crystal & symmetry & theory & result \\
\hline
monoclinic CaZr$_4$O$_4$ & P2/m & ML-DFT (r2SCAN) & interband ε$_2$ averaged over 800–2500 nm 17.7 \\
triclinic La$_3$Te$_2$O$_9$ & P$\bar{1}$ & ML-DFT (r2SCAN) & infrared intensity I$_{IR}$ of the strongest IR-active phonon 1412 km/mol \\